Learned estimates of DFT results for real and hypothetical materials

ML-r2SCAN+rVV10 gives monoclinic BaGa2Sb2O7 (C2) a hole effective mass of 2.80 m_0.
ML-r2SCAN+U gives triclinic La2Co3NiO11 (P-1) a shear elastic modulus of 57 GPa.
ML-r2SCAN+U predicts that triclinic CaGa2SnO6 (P1) has an electron effective mass of 0.32 m_0.
ML-r2SCAN+rVV10 predicts that monoclinic Cs6CdSb4Te3S7 (P2_1/c) has a hole effective mass of 3.02 m_0.
ML-r2SCAN with HSE06 band edges predicts that the As(F) defect in triclinic K3Sb(NO3)3F3 (P-1) (under the most favorable growth conditions for the defect) (remark: further charges may be stable) has a ΔHf (EF = E_VBM + Eg/2) of 3.69 eV.
ML-r2SCAN+D4 predicts that the (0 0 1) facet of orthorhombic Li2SbPAu6S13 (Cmmm) has an ionisation energy of 5.78 eV.
ML-r2SCAN+rVV10 gives Pt(001) on PbF2(111) (fluorite structure) (remark: this method failed a lab check) an ideal work of separation of 0.84 J m⁻².
ML-r²SCAN gives amorphous In68Zn27Fe5 oxide (remark: a learned potential made the glass) a static dielectric constant ε0 of 15.4.